# A fitted model's guesses (not calculations)

We ran ML-r²SCAN+rVV10 on 1L-HfS2 contacted by antimony(01-12) and found that its Wad (unrelaxed) is 0.34 J m⁻². We ran ML-r2SCAN on CaAg3O4 (P2/m, monoclinic) and found that its ΔHf is -0.93 eV per atom. We ran ML-r²SCAN+rVV10 with HSE06 band edges on rhodium(001) on zirconia(110) (polar orthorhombic hafnia structure) and found that its φBn is 2.59 eV. When RuBiO5 (P4/nmm, tetragonal) is calculated with ML-r²SCAN+rVV10, the predicted energy gap is 0.00 eV. When a (001) slab of SrMn2Nb2O6 (P4/mmm, tetragonal) is calculated with ML-r2SCAN, the E_vac − EF is 2.30 eV. We ran ML-r2SCAN on a calcium monosilicide/β-Ga2O3(010) Schottky contact and found that its interfacial energy is -1.54 J m⁻². When CaSn(CO3)2 (P2_12_12, orthorhombic) is calculated with ML-r2SCAN, the ΔHf is -1.90 eV per atom. We ran an ML model of a dielectric-dependent hybrid+SOC on the KNb0.75Ta0.25O3/LaIn0.5Al0.5O3 heterojunction, strained to SrTiO3 (001) (remark: this method failed a lab check) and found that its band offset VBM(first layer) − VBM(second layer) is 0.10 eV. We ran ML-r²SCAN+U on KMnCrF6 (P-31c) and found that its mh is 37 m_e. We ran ML-r²SCAN+rVV10 on a film of iridium(100) on zinc diselenide (100) (remark: this method failed a lab check) and found that its work of separation W_sep is 2.74 J m⁻². We ran ML-r2SCAN on ZrMoO5 (C2/c, monoclinic) and found that its electronic part of the relative permittivity at the r²SCAN level is 3.88. We ran ML-HSE06+SOC on the Al0.25In0.75As/Cd0.6875Hg0.3125Se heterojunction, strained to InP (001) (remark: this method failed a lab check) and found that its band offset CBM(second layer) − CBM(first layer) is -0.55 eV. We ran ML-r2SCAN on the C–Tl antisite pair in TlMn(CO3)2 (P-1, triclinic) (charge: 0) and found that its antisite pair formation energy (nearby sites) is 4.28 eV. When Ag2MgAlI7 (Imm2, orthorhombic) is calculated with ML-r2SCAN, the ε_inf is 4.01. We ran an ML model of a dielectric-dependent hybrid+SOC on the strontium hafnate/potassium niobate heterojunction, strained to PrScO3 (001) (remark: this method failed a lab check) and found that its band offset VBM(first layer) − VBM(second layer) is -0.55 eV. We ran ML-r²SCAN+rVV10 on a (10-1) slab of CuPSe4 (C2/c, monoclinic) (from the bulk band edges) and found that its IP is 5.48 eV. We ran ML-r2SCAN on BaHoNi2As2 (P6_3/mmc, hexagonal) and found that its shear elastic modulus is 44.5 GPa. We ran ML-r2SCAN on a (11-23) slab of ordered Ba0.5Ca0.5S (R-3m, rhombohedral) and found that its IP is 4.47 eV. We ran ML-r²SCAN+rVV10 on a (031) slab of Sc2Te2S (Imm2, orthorhombic) and found that its specific surface energy is 0.47 J m⁻². We ran ML-r²SCAN with HSE06's shift on (Ca0.73Mg0.27)O glass (remark: a learned potential made the glass; this method failed a lab check) and found that its predicted Eg (Tauc) is 4.35 eV. When Cu2SnS2 (Pm) (at 300 K) is calculated with ML-r²SCAN+rVV10, the lattice thermal conductivity without isotope scattering is 0.81 W/m-K. We ran ML-r²SCAN+rVV10 on a (100) slab of Hf(CO3)2 (P2_1/c, monoclinic) and found that its specific surface energy is 0.65 J m⁻². We ran ML-r²SCANh on Li2AlAgTe3 (R-3) and found that its predicted energy gap is 2.78 eV. When Tl3Pt on amorphous ZrO2 is calculated with ML-r2SCAN (remark: a learned potential made the glass), the W_sep (unrelaxed) is 0.30 J m⁻². When the (01-11) surface of IrPt3Ba4 (P-3m1) is calculated with ML-r2SCAN, the E_vac − EF is 2.30 eV. When As-Sb-Se-Ga-Te glass (26 at.% Sb, 26 at.% Se, 13 at.% Ga and 9 at.% Te, balance As) is calculated with ML-HSE06 (remark: a learned potential made the glass), the predicted E_gap (excl. tail states) is 1.56 eV. We ran ML-r2SCAN on Ca2Pb3Ga2 (C2/m, monoclinic) and found that its ΔHf is -0.37 eV per atom. When Ac2Si2S7 (P2_1/c, monoclinic) is calculated with ML-HSE06, the predicted energy gap is 3.75 eV. We ran ML-r²SCAN+rVV10 on a film of ZrPtGe(100) on SiGe(110) (remark: this method failed a lab check) and found that its work of separation W_sep is 3.32 J m⁻². We ran ML-r²SCAN+rVV10 with HSE06 band edges on a film of LaRh2(110) on silver orthosilicate (101) (remark: this method failed a lab check) and found that its φBn is 0.33 eV. When the amorphous hafnium oxide/Co3Pt interface, with 4.5 interfacial O atoms per nm² is calculated with ML-r2SCAN (remark: a learned potential made the glass), the W_sep (unrelaxed) is 2.55 J m⁻². We ran ML-r2SCAN on a (10-3) slab of KHgSe (P2_1/c, monoclinic) and found that its IP is 4.33 eV.